| Crystal | Symmetry | System | Theory | Remark | Result |
|---|---|---|---|---|---|
| rhombohedral Fe$_3$Au$_2$ | R$\bar{3}$m, no. 166 | (01$\bar{1}$2) facet | ML-DFT (r2SCAN) | - | workfunction 4.6 eV |
| monoclinic MgY$_2$F$_8$ | C2/m, no. 12 | (010) facet | ML-DFT (r2SCAN) | - | IP 9.1 eV |
| Ca2MgO3 | P-3m1 | Li on Mg's site | ML-DD-RSH-CAM | further charges may be stable | trap level E$_t$ − E$_v$ (1+/0) 1.2 eV |
| cubic GaNbF$_6$ | Fm$\bar{3}$m, no. 225 | - | ML-DFT (r2SCAN) | - | predicted bandgap 3.4 eV |